{"compound": "Sr3Zn6Ti4SO20", "space_group": "No. 12", "method": "ML-r²SCAN", "pressure coefficient of the band gap dE_g/dP [meV/GPa]": 1}
{"compound": "Ba3Tb2Al6Ge3Cl2O20", "space_group": "No. 2", "method": "ML-r²SCAN", "remark": "4f levels left out", "pressure coefficient of the band gap dE_g/dP [meV/GPa]": 46}
{"compound": "La3BiO7 (lanthanum bismuth oxide)", "space_group": "No. 2", "method": "ML-r²SCAN", "pressure coefficient of the band gap dE_g/dP [meV/GPa]": 21}
{"compound": "Zn2AsN3", "space_group": "No. 36", "method": "ML-r²SCAN", "pressure coefficient of the band gap dE_g/dP [meV/GPa]": 32}
{"compound": "Lu2RuO5", "space_group": "Pnma", "method": "ML-r²SCAN", "pressure coefficient of the band gap dE_g/dP [meV/GPa]": -3}
{"compound": "C10H9AsO6Zn", "space_group": "No. 2", "method": "ML-r2SCAN+rVV10", "pressure coefficient of the band gap dE_g/dP [meV/GPa]": -116}
{"compound": "MgSnSe2 (magnesium tin selenide)", "space_group": "No. 156", "method": "ML-r2SCAN+rVV10", "pressure coefficient of the band gap dE_g/dP [meV/GPa]": -37}
{"compound": "Sr-Sc-Bi compound Sr3ScBi3", "space_group": "No. 12", "method": "ML-r2SCAN+rVV10", "pressure coefficient of the band gap dE_g/dP [meV/GPa]": -46}